Surrogate-model predictions

{"compound": "I-42d CuInS2(101) on I-42m Cu2ZnGeSe4(101)", "method": "surrogate r²SCAN+rVV10", "work of interfacial separation [J/m^2]": 1.64}
{"compound": "cubic Yb(100)/hexagonal WC(10-10) interface", "method": "surrogate r²SCAN+rVV10", "work of interfacial separation [J/m^2]": 2.89}
{"compound": "Heusler Co2MnGe(111)/rock-salt MgO(100) interface", "method": "surrogate r²SCAN+rVV10", "remark": "this method failed a lab check: work of separation", "work of interfacial separation [J/m^2]": 1.36}
{"compound": "marcasite-type CuSe2(010)/orthorhombic Y3Ge4(001) interface", "method": "surrogate r²SCAN+rVV10", "work of interfacial separation [J/m^2]": 2.02}
{"compound": "Si3N4(0001) (α-silicon nitride type) covered by Mg(0001)", "method": "surrogate r²SCAN+rVV10", "remark": "this method failed its lab check", "work of separation (WoS) [J/m^2]": 1.69}
{"compound": "hexagonal PdTe(0001)/L12 ThRh3(111) interface", "method": "surrogate r²SCAN+rVV10", "work of interfacial separation [J/m^2]": 2.5}
{"compound": "orthorhombic CoB(001)/hexagonal Hf(10-10) interface", "method": "surrogate r²SCAN+rVV10", "work of interfacial separation [J/m^2]": 6.49}
{"compound": "hexagonal PtSb(10-10)/monoclinic NdS2(010) interface", "method": "surrogate r²SCAN+rVV10", "remark": "this method failed a lab check: work of separation", "work of interfacial separation [J/m^2]": 0.67}
{"compound": "tetragonal Fe2B(211)/tetragonal Sm2O2Te(101) interface", "method": "surrogate r²SCAN+rVV10", "remark": "this method failed a lab check: work of separation", "work of interfacial separation [J/m^2]": 1.52}
{"compound": "I4/mmm Ca2ZnN2(001) on P-43m Cu3VSe4(100)", "method": "surrogate r²SCAN+rVV10", "work of interfacial separation [J/m^2]": 1.14}
{"compound": "hexagonal LaCu2(10-11)/rhombohedral LaAlO3(01-12) interface", "method": "surrogate r²SCAN+rVV10", "remark": "this method failed a lab check: work of separation", "work of interfacial separation [J/m^2]": 1.64}
{"compound": "Fd-3m Bi2Ru2O7(111) on Imm2 Cu2GeTe3(101)", "method": "surrogate r²SCAN+rVV10", "work of interfacial separation [J/m^2]": 1.27}
{"compound": "hexagonal LaCu2(10-11)/monoclinic LaTaO4(100) interface", "method": "surrogate r²SCAN+rVV10", "remark": "this method failed a lab check: work of separation", "work of interfacial separation [J/m^2]": 1.27}
{"compound": "δ-NbN(100)/monoclinic LaTaO4(100) interface", "method": "surrogate r²SCAN+rVV10", "remark": "this method failed a lab check: work of separation", "work of interfacial separation [J/m^2]": 1.1}
{"compound": "TiSi2(111) (Fddd)/hexagonal Ti3Se4(10-10) interface", "method": "surrogate r²SCAN+rVV10", "work of interfacial separation [J/m^2]": 1.47}
{"compound": "tetragonal CuGaSe2(110)/tetragonal ZnGeP2(110) interface", "method": "surrogate r²SCAN+rVV10", "work of interfacial separation [J/m^2]": 1.55}
{"compound": "cubic ZrMo2(111)/fcc Pd(100) interface", "method": "surrogate r²SCAN+rVV10", "work of interfacial separation [J/m^2]": 5.25}
{"compound": "FeB-type ZrGe(001)/cubic Li2Te(111) interface", "method": "surrogate r²SCAN+rVV10", "remark": "this method failed a lab check: work of separation", "work of interfacial separation [J/m^2]": 0.81}
{"compound": "rhombohedral CrI3(0001)/trigonal CaMg2N2(0001) interface", "method": "surrogate r²SCAN+rVV10", "work of interfacial separation [J/m^2]": 0.41}
{"compound": "orthorhombic TiSi(001)/hexagonal ZnS(10-10) [4H polytype] interface", "method": "surrogate r²SCAN+rVV10", "remark": "this method failed a lab check: work of separation", "work of interfacial separation [J/m^2]": 1.31}
{"compound": "trigonal Ni2In3(01-11)/trigonal SrMg2As2(0001) interface", "method": "surrogate r²SCAN+rVV10", "remark": "this method failed a lab check: work of separation", "work of interfacial separation [J/m^2]": 1.05}
{"compound": "bcc Mo(100)/L21 Co2FeAl(100) interface", "method": "surrogate r²SCAN+rVV10", "work of interfacial separation [J/m^2]": 4.62}
{"compound": "Al-terminated 211 MAX-structured Ti2AlN(0001) covered by Be(0001)", "method": "surrogate r²SCAN+rVV10", "remark": "this method has passed no lab check, and failed one on pairs that react", "work of separation (WoS) [J/m^2]": 2.52}
{"compound": "hexagonal Ru(0001)/pyrite-type PdAs2(111) interface", "method": "surrogate r²SCAN+rVV10", "work of interfacial separation [J/m^2]": 3.74}
{"compound": "bcc Mo(110)/rhombohedral InF3(10-11) interface", "method": "surrogate r²SCAN+rVV10", "remark": "this method failed a lab check: work of separation", "work of interfacial separation [J/m^2]": 2.23}
{"compound": "P43212 Y2Ge2O7(100) on Pnma SrZnO2(101)", "method": "surrogate r²SCAN+rVV10", "work of interfacial separation [J/m^2]": 1.34}
{"compound": "tetragonal PdS(001)/trigonal CaMg2N2(0001) interface", "method": "surrogate r²SCAN+rVV10", "work of interfacial separation [J/m^2]": 1.45}
{"compound": "rhombohedral PdCoO2(01-12)/tetragonal Sn(100) interface", "method": "surrogate r²SCAN+rVV10", "work of interfacial separation [J/m^2]": 1.55}
{"compound": "tetragonal Pd4Se(110)/trigonal BaMg2Sb2(10-11) interface", "method": "surrogate r²SCAN+rVV10", "remark": "this method failed a lab check: work of separation", "work of interfacial separation [J/m^2]": 2.08}
{"compound": "Cmcm ZrSi2(021) on R-3m Sb2Te2Se(0001)", "method": "surrogate r²SCAN+rVV10", "remark": "this method failed a lab check: work of separation", "work of interfacial separation [J/m^2]": 0.48}
{"compound": "P4/mmm PdHg(110) on P6222 NbGe2(0001)", "method": "surrogate r²SCAN+rVV10", "work of interfacial separation [J/m^2]": 2.37}
{"compound": "orthorhombic ZnSb(100)/rhombohedral Ba2NF(10-14) interface", "method": "surrogate r²SCAN+rVV10", "work of interfacial separation [J/m^2]": 0.96}